# ML estimates for possibly hypothetical materials (not first-principles results)

Q: What does ML-r2SCAN meta-GGA give for the BeZr–a-Al2O3 interface (remark: a learned potential made the glass)?
A: The unrelaxed work of separation is 3.44 J/m^2.

Task: estimate the ML-r2SCAN meta-GGA result for the crystalline Nb3YN4–a-HfO2 interface (remark: a learned potential made the glass).
Answer: unrelaxed work of separation 2.20 J/m^2

Q: What does ML-r2SCAN meta-GGA give for the crystalline Au3Cu–a-Al2O3 interface, with 7 O/nm² at the interface (remark: a learned potential made the glass)?
A: The unrelaxed work of separation is 2.17 J/m^2.

Task: estimate the ML-r2SCAN meta-GGA result for the crystalline RuZn–a-HfO2 interface, with 2 O/nm² at the interface (remark: a learned potential made the glass).
Answer: unrelaxed work of separation 1.90 J/m^2

Q: What does ML-r2SCAN meta-GGA give for Ba3Ca on amorphous ZrO2 with 2 O/nm² between them (remark: a learned potential made the glass)?
A: The unrelaxed work of separation is 3.28 J/m^2.

Q: What does ML-r2SCAN meta-GGA give for the MgZn–a-Al2O3 interface, with 4.5 O/nm² at the interface (remark: a learned potential made the glass)?
A: The unrelaxed work of separation is 3.05 J/m^2.

Q: What does ML-r2SCAN meta-GGA give for BaOs on amorphous Al2O3 with 2 O/nm² between them (remark: a learned potential made the glass)?
A: The unrelaxed work of separation is 1.95 J/m^2.

Task: estimate the ML-r2SCAN meta-GGA result for Mg3Sn on amorphous Al2O3 with 2 O/nm² between them (remark: a learned potential made the glass).
Answer: unrelaxed work of separation 2.30 J/m^2

Task: estimate the ML-r2SCAN meta-GGA result for the Ru3Tc–a-HfO2 interface (remark: a learned potential made the glass).
Answer: unrelaxed work of separation 2.14 J/m^2

Task: estimate the ML-r2SCAN meta-GGA result for the crystalline AuWN2–a-Al2O3 interface, with 2 O/nm² at the interface (remark: a learned potential made the glass).
Answer: unrelaxed work of separation 2.10 J/m^2

Task: estimate the ML-r2SCAN meta-GGA result for the crystalline CoZrN2–a-HfO2 interface, with 7 O/nm² at the interface (remark: a learned potential made the glass).
Answer: unrelaxed work of separation 3.39 J/m^2

Task: estimate the ML-r2SCAN meta-GGA result for the crystalline LaWC2–a-HfO2 interface, with 7 O/nm² at the interface (remark: a learned potential made the glass).
Answer: unrelaxed work of separation 2.78 J/m^2

Task: estimate the ML-r2SCAN meta-GGA result for TcPd on amorphous HfO2 (remark: a learned potential made the glass).
Answer: unrelaxed work of separation 1.56 J/m^2

Task: estimate the ML-r2SCAN meta-GGA result for the Ti3Hf–a-SiO2 interface (remark: a learned potential made the glass).
Answer: unrelaxed work of separation 3.49 J/m^2

Q: What does ML-r2SCAN meta-GGA give for the largely disordered HfRu–a-SiO2 interface (remark: a learned potential made the glass)?
A: The unrelaxed work of separation is 2.96 J/m^2.

Task: estimate the ML-r2SCAN meta-GGA result for the largely disordered Lu3Pd–a-ZrO2 interface, with 4.5 O/nm² at the interface (remark: a learned potential made the glass).
Answer: unrelaxed work of separation 5.01 J/m^2

Task: estimate the ML-r2SCAN meta-GGA result for the crystalline TiPdC2–a-HfO2 interface, with 4.5 O/nm² at the interface (remark: a learned potential made the glass).
Answer: unrelaxed work of separation 3.38 J/m^2

Task: estimate the ML-r2SCAN meta-GGA result for the largely disordered Pt3La–a-Al2O3 interface (remark: a learned potential made the glass).
Answer: unrelaxed work of separation 2.53 J/m^2

Q: What does ML-r2SCAN meta-GGA give for the crystalline TiBe–a-Al2O3 interface (remark: a learned potential made the glass)?
A: The unrelaxed work of separation is 3.81 J/m^2.

Task: estimate the ML-r2SCAN meta-GGA result for the Mg3Hf–a-ZrO2 interface, with 7 O/nm² at the interface (remark: a learned potential made the glass).
Answer: unrelaxed work of separation 3.33 J/m^2

Q: What does ML-r2SCAN meta-GGA give for the Lu3Ir–a-Al2O3 interface (remark: a learned potential made the glass)?
A: The unrelaxed work of separation is 3.34 J/m^2.

Task: estimate the ML-r2SCAN meta-GGA result for the SbIr–a-SiO2 interface (remark: a learned potential made the glass).
Answer: unrelaxed work of separation 0.04 J/m^2

Task: estimate the ML-r2SCAN meta-GGA result for crystalline Zr3ScC4 on amorphous ZrO2 (remark: a learned potential made the glass).
Answer: unrelaxed work of separation 4.04 J/m^2

Q: What does ML-r2SCAN meta-GGA give for the BePt–a-HfSiO4 interface (remark: a learned potential made the glass)?
A: The unrelaxed work of separation is 1.66 J/m^2.

Q: What does ML-r2SCAN meta-GGA give for the BeSb–a-HfO2 interface (remark: a learned potential made the glass)?
A: The unrelaxed work of separation is 1.96 J/m^2.

Q: What does ML-r2SCAN meta-GGA give for the crystalline W3MoN4–a-HfO2 interface, with 2 O/nm² at the interface (remark: a learned potential made the glass)?
A: The unrelaxed work of separation is 3.30 J/m^2.

Task: estimate the ML-r2SCAN meta-GGA result for W3Lu on amorphous HfO2 (remark: a learned potential made the glass).
Answer: unrelaxed work of separation 3.46 J/m^2

Q: What does ML-r2SCAN meta-GGA give for crystalline Mo3W on amorphous Al2O3 with 7 O/nm² between them (remark: a learned potential made the glass)?
A: The unrelaxed work of separation is 1.73 J/m^2.

Task: estimate the ML-r2SCAN meta-GGA result for the Fe3Pd–a-SiO2 interface (remark: a learned potential made the glass).
Answer: unrelaxed work of separation 0.79 J/m^2

Q: What does ML-r2SCAN meta-GGA give for the Pb3La–a-Al2O3 interface (remark: a learned potential made the glass)?
A: The unrelaxed work of separation is 1.19 J/m^2.

Task: estimate the ML-r2SCAN meta-GGA result for the Ca3Be–a-ZrO2 interface (remark: a learned potential made the glass).
Answer: unrelaxed work of separation 3.45 J/m^2

Q: What does ML-r2SCAN meta-GGA give for the Pb3Ni–a-ZrO2 interface (remark: a learned potential made the glass)?
A: The unrelaxed work of separation is 0.20 J/m^2.